Estimated by a model fitted to DFT

ML-predicted r2SCAN+rVV10 run on B2 HoRh(110)/cubic Cu₃Au(110) interface finished: work of interfacial separation = 3 J/m²
ML-predicted r2SCAN+rVV10 run on bcc K(100)/FeB-type ZrGe(010) interface finished: work of interfacial separation = 0.9 J/m²
ML-predicted r2SCAN+rVV10 run on Pm-3m ScPt3(100) on I4/mcm SrS2(112) (remark: this method failed a lab check: work of separation) finished: work of interfacial separation = 1.9 J/m²
ML-predicted r2SCAN+rVV10 run on hexagonal ZnO(11-20)/cubic C(110) interface finished: work of interfacial separation = 1.6 J/m²
ML-predicted r2SCAN+rVV10 run on monoclinic Sr₂B₂O₅(100)/rhombohedral InF₃(01-12) interface finished: work of interfacial separation = 1.2 J/m²
ML-predicted r2SCAN+rVV10 run on orthorhombic BaAg₂(011)/β′-TaRu(101) interface finished: work of interfacial separation = 2.1 J/m²
ML-predicted r2SCAN+rVV10 run on orthorhombic Bi₂SiO₅(100)/antifluorite Na₂O(110) interface finished: work of interfacial separation = 1.7 J/m²
ML-predicted r2SCAN+rVV10 run on fcc Rh(111)/orthorhombic PdSi(101) interface finished: work of interfacial separation = 3.8 J/m²
ML-predicted r2SCAN+rVV10 run on CsCl-type HoHg(111)/hexagonal Ta₃AlC₂(0001) interface finished: work of interfacial separation = 3.4 J/m²
ML-predicted r2SCAN+rVV10 run on hexagonal Co(0001)/trigonal SiTe₂(0001) interface finished: work of interfacial separation = 1.9 J/m²
ML-predicted r2SCAN+rVV10 run on Pm-3m ScPt3(110) on Pm-3m TmIn3(110) finished: work of interfacial separation = 3.7 J/m²
ML-predicted r2SCAN+rVV10 run on La(001) on WSi2(001) (molybdenum disilicide structure) (remark: this method has passed no lab check, and failed one on pairs that react) finished: work of separation (WoS) = 3.3 J/m²